Provenance: each value below was estimated by a machine-learned model emulating the named method, and none was calculated or measured. Some random noise has been added.

Property: stepwise interstitial binding energy; system: the complex formed when interstitial Ru joins a vacancy decorated with one B on adjacent substitutional sites in germanium (remark: all defects neutral); ML-estimated HSE06 value: about 4.8 eV.
With exchange and correlation described by ML-estimated HSE06, the binding energy (cost of moving the two defects far apart, all species neutral) for the nearest-neighbour pair of a single Sc atom replacing Si and one S atom in place of a host Si atom in silicon is 3.02 eV.
According to ML-estimated HSE06, the cluster binding energy (isolated neutral vacancy and dopants minus the neutral cluster) for a vacancy whose nearest neighbours include one C and three Zn in Si (Fd-3m) equals 5.65 eV.
With the ML-estimated HSE06 functional, the capture energy (drop in energy on adding one neutral interstitial to the neutral cluster) for a vacancy decorated with three Ge on adjacent substitutional sites in Si (Fd-3m) with an extra O atom between lattice sites attached works out to about 1.76 eV.
Estimated trap binding energy (last interstitial only, all species neutral, positive if trapped) for Ti at an interstitial site trapped by a vacancy whose nearest neighbours include two Mg in germanium (ML-estimated HSE06): 2.4 eV.
With the ML-estimated HSE06 functional, the incremental binding energy (separate cluster and interstitial minus the combined complex, all neutral) for the complex formed when the O_i defect joins the B4V complex in silicon works out to 1.67 eV.
What does ML-estimated HSE06 give for the interstitial trapping energy (energy before capture minus energy after, neutral charge states throughout) of the S_i defect attached to a vacant site bordered by two Ga in substitutional positions in Si (Fd-3m)? 5.8 eV.
The short answer is that the ML-estimated HSE06 binding energy of the added interstitial for the defect in Si made by adding one F atom in an interstitial position to a dopant-vacancy complex of composition BiV (remark: all defects neutral) is 1.8 eV.
What does ML-estimated HSE06 give for the defect-pair binding energy (all species neutral, positive for attraction) of the nearest-neighbour configuration of F occupying one Si site and S at a site normally held by Ge in SiGe, ordered as zinc blende (the real alloy is random)? 2.6 eV.
Note on a vacancy decorated with two Se and two Ga on adjacent substitutional sites in silicon (remark: all defects neutral): total vacancy-dopant binding energy with ML-estimated HSE06 is about 7.72 eV.
Turning to a cluster of two Al and one Se substituted next to a vacancy in germanium (remark: all defects neutral), the ML-estimated HSE06 overall binding energy amounts to 2.8 eV.
For substitutional Hf adjacent to Li substituting for Ge in Ge (Fd-3m), the neutral-pair binding energy expected from ML-estimated HSE06 is 2.0 eV.
In this work, the defect-pair binding energy for a defect pair in SiGe, ordered as zinc blende (the real alloy is random) with an interstitial H atom next to a single In atom replacing Si (remark: all defects neutral) at the ML-estimated HSE06 level is 1.5 eV.
The complex binding energy (sum of the two neutral formation energies minus that of the neutral pair) obtained with ML-estimated HSE06 for a single Fe interstitial and the C-on-Ge substitution in adjacent positions in the SiGe (F-43m) lattice is 0.8 eV.
Note on Zn at a site normally held by Si next to Sn on the Si sublattice in SiGe: binding energy (separated minus paired, all defects neutral) with ML-estimated HSE06 is 0.4 eV.
